Predictions of a model fitted to DFT for real and hypothetical materials (not simulated directly):

compound  symmetry  theory  enthalpy of formation [eV atom⁻¹]
hexagonal Bi2 In6 Rh1  P-62m  ML-r²SCAN+rVV10  -0.09